Surrogate-model predictions

ferroelectric orthorhombic hafnium(IV) oxide, (Lu_Hf–Lu_Hf) defect complex by estimated HSE06 -> association energy (Lu_Hf^{+1} + Lu_Hf^{+1} ⇌ (Lu_Hf-Lu_Hf)^{+2}, positive means attraction) 0.69 eV